AgAl3As2Se2 (P-4m2, #115), C_As defect; ML-r2SCAN with HSE06 band edges (remark: further charges may be stable); transition level ε(0/-) measured down from the CBM 2.02 eV
F-43m ZnS(100) deposited on P63mc InN(11-20), coincidence cell 3; ML-r2SCAN+rVV10; minimum distance across the interface d_min 1.93 Å
LaCo intermetallic (P63/mmc, #194); ML-r2SCAN meta-GGA; ferromagnetic stabilization energy relative to the lowest competing magnetic order -10 meV per magnetic atom
Bi5O7(NO3) (P21/c, #14); ML-HSE06 hybrid DFT; electronic contribution to the polarizability 32.1 Å³ per formula unit
Ru2Tl2F7 (ruthenium thallium fluoride) (C2/m, #12); ML-r2SCAN meta-GGA; lowest plasmon energy 1.5 eV
Mn2FeF8 (manganese iron fluoride) (I-42m, #121); ML-r2SCAN+U; maximum plasma energy ħω_p 1.73 eV
V4InNi8B3O24 (C2, #5); ML-r2SCAN+U; electron DOS effective mass 12.0 m_0
Sr3Ca2O5 (strontium calcium oxide) (Immm, #71); ML-r2SCAN meta-GGA; effective hole mass along the crystallographic c axis 1.73 m_0